# Learned estimates of DFT results for known or invented materials

[ML-hybrid DFT (HSE06)] AuTlF₆ in R3̄m, no. 166: electronic dipole polarizability = 10.7 Å³ per formula unit
[ML-r2SCAN+rVV10] In₂Sn₃CuCa₃ in P6̄2m, no. 189: R_min at the reflectivity dip = 53.7 %
[ML-DFT (r2SCAN)] Sc₈AsP₃Te₃ in R3̄m, no. 166: resistivity–mean free path product (ρλ) = 28.0 ×10⁻¹⁶ Ω m²
[ML-DFT (r2SCAN)] Ni₂Y₅O in I4/mcm, no. 140: degree of spin polarization of the current = -2 %
[ML-hybrid DFT (HSE06)] CoBr₂O₆ in C2/m, no. 12: reflectance in the transparent region below the gap = 0.100
[ML-r2SCAN+rVV10] Os(101̄0)/TaGe₂(0001), fit 3: contact potential difference Φ(film) − Φ(substrate) = 0.76 eV
[ML-r2SCAN+rVV10 shifted to the HSE06 gap] C₅H₃TiBrNO₃S in C2/c, no. 15: birefringence at a wavelength of 589 nm = 0.43
[ML-r2SCAN+U] Ru₃MgY₄O₁₂ in P1̄, no. 2: elastic tensor component C66 = 86.0 GPa
[ML-DFT (r2SCAN)] Sn₂Mg₃O₇ in Cmc2₁, no. 36: largest frequency gap in the phonon band structure = 13 cm-1
[ML-DFT (r2SCAN)] Y2IrAgAl4 in Amm2: width of the energy range where the principal components of Re ε differ in sign = 0.000 eV
[ML-r2SCAN+rVV10] amorphous N30Si55H15 at 2.261 g/cm³ (remark: a learned potential made the glass): mean bond distance = 1.993 Å
[ML-DFT (r2SCAN)] Ga₇Ni₁₆Sn₆ in Fm3̄m, no. 225: spin polarization ratio at the Fermi level = -2 %